ML-r2SCAN+rVV10 with HSE06 band edges predicts that Fddd TiSi2(010) on I4/mmm Ba2ZnN2(001) (remark: this method failed a lab check) has a Φ_Bn of 0.6 eV.

ML-r2SCAN+rVV10 with HSE06 band edges gives P63/mmc PtSn(10-10) on P4/nmm BaHI(001) (remark: this method failed a lab check) a Φ_Bn of 1.7 eV.

ML-r2SCAN+rVV10 with HSE06 band edges predicts that the fluorite-type NiSi2(110)/orthorhombic CaZrO3(010) interface (remark: this method failed a lab check) has a Φ_Bn of 1.8 eV.

ML-r2SCAN+rVV10 with HSE06 band edges gives Fm-3m Al(111) on Fm-3m Rb2O(100) (remark: this method failed a lab check) a Φ_Bn of 2.1 eV.

ML-r2SCAN+rVV10 with HSE06 band edges gives the cubic HfRu(110)/monoclinic InGa3N4(010) [wurtzite (11-20)] interface (remark: this method failed a lab check) a Φ_Bn of 0.2 eV.

ML-r2SCAN+rVV10 with HSE06 band edges predicts that the fcc Cu(111)/trigonal MgI2(0001) interface (remark: this method failed a lab check) has a Φ_Bn of 1.2 eV.

ML-r2SCAN+rVV10 with HSE06 band edges gives the hexagonal Cr2AlC(0001)/cubic BAs(100) interface (remark: this method failed a lab check) a Φ_Bn of 1.3 eV.

ML-r2SCAN+rVV10 with HSE06 band edges predicts that the hexagonal V2AlC(0001)/tetragonal LaCuOS(102) interface (remark: this method failed a lab check) has a Φ_Bn of 1.1 eV.

ML-r2SCAN+rVV10 with HSE06 band edges predicts that the trigonal Ta2C(0001)/rhombohedral MgCO3(10-14) interface (remark: this method failed a lab check) has a Φ_Bn of 2.1 eV.

ML-r2SCAN+rVV10 with HSE06 band edges predicts that the CsCl-type TbZn(110)/perovskite GdScO3(001) interface (remark: this method failed a lab check; 4f levels left out) has a Φ_Bn of 2.2 eV.

ML-r2SCAN+rVV10 with HSE06 band edges gives the hexagonal MnAs(10-10)/tetragonal SnO2(101) interface (remark: this method failed a lab check) a Φ_Bn of -0.1 eV.

ML-r2SCAN+rVV10 with HSE06 band edges predicts that the orthorhombic W2C(010)/Rb3Sb(111) [Fm-3m] interface (remark: this method failed a lab check) has a Φ_Bn of 0.2 eV.

ML-r2SCAN+rVV10 with HSE06 band edges gives the CuAl2-type FeSn2(110)/monoclinic AlNbO4(001) interface (remark: this method failed a lab check) a Φ_Bn of 0.7 eV.

ML-r2SCAN+rVV10 with HSE06 band edges predicts that I4/m Nb5Se4(110) on P-3m1 Er2O2Se(0001) (remark: this method failed a lab check; 4f levels left out) has a Φ_Bn of 1.3 eV.

ML-r2SCAN+rVV10 with HSE06 band edges gives I4/mmm WSi2(101) on P42/mnm TiO2(110) (remark: this method failed a lab check) a Φ_Bn of 0.4 eV.

ML-r2SCAN+rVV10 with HSE06 band edges gives the cubic CoSi2(110)/cubic SrF2(110) interface (remark: this method failed a lab check) a Φ_Bn of 3.2 eV.